Estimated by a model fitted to DFT

Calculations on the TmMg (110)/Nb2GaC (10-10) interface with estimated r2SCAN+rVV10 yield a separation work of 2.4 J/m^2. Calculations on the NiGe (011)/SrUO4 (01-12) interface with estimated r2SCAN+rVV10 (remark: this method failed a lab check: work of separation) yield a separation work of 1.2 J/m^2. Calculations on the PdHg (110)/CrB (021) interface with estimated r2SCAN+rVV10 yield a separation work of 3.1 J/m^2. With estimated r2SCAN+rVV10, we obtain for the Ni3Sn4 (100)/AgAuF4 (110) interface (remark: this method failed a lab check: work of separation) a separation work of 1.6 J/m^2. With estimated r2SCAN+rVV10, we obtain for I-43d Y2C3(100) on I41/amd Sn(110) a separation work of 1.8 J/m^2. Calculations on the Y3Ge5 (010)/rhombohedral Ga2O3 (01-12) interface with estimated r2SCAN+rVV10 (remark: this method failed a lab check: work of separation) yield a separation work of 1.7 J/m^2. With estimated r2SCAN+rVV10, we obtain for the DyCl3 (021)/V2MoO8 (010) interface a separation work of 0.3 J/m^2. Calculations on the V3Sb (110)/RbHoO2 (10-14) interface with estimated r2SCAN+rVV10 (remark: this method failed a lab check: work of separation) yield a separation work of 2 J/m^2.